Task: estimate the ML model of a dielectric-dependent hybrid + SOC result for the KNbO₃/PbHfO₃ heterojunction, coherently strained to (001)-oriented SrSnO₃ (remark: this method failed a lab check).
Answer: barrier height for holes going from KNbO₃ to PbHfO₃ -0.63 eV

Task: estimate the ML model of a dielectric-dependent hybrid + SOC result for PbZrO3/BiGa0.5Lu0.5O3 on BaSnO3(001) (remark: this method failed a lab check).
Answer: barrier height for holes going from PbZrO₃ to BiGa₀.₅Lu₀.₅O₃ 0.04 eV